{"formula": "Be4B/GaN(0001)", "xc": "ML-r2SCAN with HSE06 band edges", "remark": "this method failed a lab check", "Schottky barrier to the conduction band [eV]": 0.25}
{"formula": "VAu2/GaAs(001)", "xc": "ML-r2SCAN with HSE06 band edges", "remark": "this method failed a lab check", "Schottky barrier to the conduction band [eV]": 0.73}